Compound, Space group, Theory, Mean interband ε2 from 800 to 2500 nm
Ta8Pt, I4/mmm, ML-r²SCAN, 55.1
Sr₂Pd₂Ga, C2/c, ML-r²SCAN, 41.1
TiIr₄, R3̄m, ML-r²SCAN, 62.1
VWNi₂, P4/mmm, ML-r²SCAN, 49.8